Estimated by a model fitted to DFT

Formula, Symmetry, Case, Method, Remark, Result
A-La2O3, -, Te on the O site paired with a K interstitial, ML-estimated HSE06, shallow levels aren't counted, location of ε(-1/-3) above the valence band edge 5.3 eV
monoclinic HfO2, -, complex of substitutional Be on the Hf sublattice and a N_i interstitial, estimated HSE06, shallow levels aren't counted, thermodynamic 0/-1 level above the valence band 2.88 eV
β-Ga2O3, -, B in place of one Ga atom paired with substitutional Mo on the Ga sublattice, ML-HSE06, shallow levels aren't counted, transition level above valence band (+1/0) 3.19 eV
silicon, -, Ge_Si-I_Si pair, ML-HSE06, shallow levels aren't counted, +2/+1 charge-state transition energy above the VBM 0.64 eV
zinc-blende GaP, F-43m, first-neighbour pair formed by Ag occupying one Ga site and Fe occupying one Ga site, ML-HSE06, shallow levels aren't counted, "-2/-3 level, VBM-referenced 1.58 eV"
bixbyite Y2O3, -, F_i interstitial next to a Ni interstitial, estimated HSE06, shallow levels aren't counted, transition level above valence band (0/-1) 3.46 eV
zinc-blende AlAs, F-43m, C at an As site next to substitutional Ni on the Al sublattice, ML-HSE06, shallow levels aren't counted, ε(0/-1) above the valence band maximum 0.54 eV
cubic diamond (C), -, O on C's site next to interstitial Mn, ML-HSE06, shallow levels aren't counted, transition level above valence band (+1/0) 2.94 eV
4H-SiC, -, complex of indium in place of one carbon atom and a scandium atom occupying a silicon site, ML-estimated HSE06, shallow levels aren't counted, energy of the +2/+1 transition above the valence band top 0.35 eV
bulk 2H-WS2, -, Ti substituting for W paired with Ga on the W sublattice at nearest-neighbour distance, estimated HSE06, shallow levels aren't counted, thermodynamic charge transition level (-1/-2) from the valence band 0.55 eV
wurtzite AlN, -, complex of the Sc-on-Al substitution and a single Cd atom replacing Al at nearest-neighbour separation, estimated HSE06, shallow levels aren't counted, position of the +1/0 level above the VBM 0.21 eV
tetragonal SrTiO3, I4/mcm, interstitial Fe beside substitutional P on the Ti sublattice, ML-predicted HSE06, shallow levels aren't counted, ε(+1/0) above the valence band maximum 3.18 eV
α-quartz SiO2, -, nearest-neighbour configuration of substitutional Nb on the Si site and Zr substituting for Si, ML-estimated HSE06, shallow levels aren't counted, "+1/0 level, VBM-referenced 4.46 eV"
alpha-Al2O3, -, complex of a single Sr atom replacing Al and a single Si atom replacing Al at nearest-neighbour separation, ML-HSE06, shallow levels aren't counted, E(+2/+1) − E_VBM 0.48 eV
zinc-blende GaAs, -, complex of an Al atom occupying a Ga site and Si on the As site, surrogate HSE06, shallow levels aren't counted, energy of the 0/-1 transition above the valence band top 0.01 eV
monoclinic ZrO2, P21/c, Cu interstitial beside an In atom occupying a Zr site, ML-HSE06, shallow levels aren't counted, location of ε(+1/0) above the valence band edge 2.67 eV
zinc-blende ZnTe, -, single F interstitial and interstitial Cl on neighbouring sites, ML-predicted HSE06, shallow levels aren't counted, thermodynamic charge transition level (0/-2) from the valence band 0.92 eV
rutile GeO2, P42/mnm, one Be atom in place of a host Ge atom immediately neighbouring one C atom in place of a host Ge atom, ML-HSE06, shallow levels aren't counted, +2/+1 thermodynamic level (from VBM) 0.03 eV
bulk hexagonal BN, -, lithium substituting for boron next to rhenium substituting for boron, ML-predicted HSE06, shallow levels aren't counted, ε(0/-1) − E_V 3.55 eV
wurtzite GaN, -, O in place of one N atom next to W on the Ga site, ML-predicted HSE06, shallow levels aren't counted, ε(+2/+1) above the valence band maximum 2.1 eV
bulk 2H-MoS2, -, C interstitial next to Nb at a site normally held by Mo, estimated HSE06, shallow levels aren't counted, 0/-1 level relative to the VBM 1.27 eV
germanium, -, 1NN complex of Mg occupying one Ge site with Al at a site normally held by Ge, ML-HSE06, shallow levels aren't counted, 0/-1 level relative to the VBM 0 eV
"Hf0.5Zr0.5O2 in hafnia's polar orthorhombic form, with Hf and Zr in alternate (001) planes", -, first-neighbour pair formed by Zn substituting for Zr and an interstitial O atom, ML-predicted HSE06, shallow levels aren't counted, thermodynamic charge transition level (0/-2) from the valence band 1.57 eV
"crystalline InGaZnO4, with Ga and Zn ordered in rows", -, P_O substitution beside K substituting for In, ML-predicted HSE06, shallow levels aren't counted, location of ε(+3/+1) above the valence band edge 1.67 eV